Learned estimates of DFT results (not simulated directly):

[ML-r2SCAN+rVV10 with HSE06 band edges] SnSe(100) [Pnma] covered by Tl2PtCl6(100) [Fm-3m]: valence offset (film less substrate) = -2.04 eV
[ML-r2SCAN+rVV10 with HSE06 band edges] Na2Te(110) [Fm-3m] covered by SrF2(111) [Fm-3m], coincidence cell 3: valence offset (film less substrate) = -4.73 eV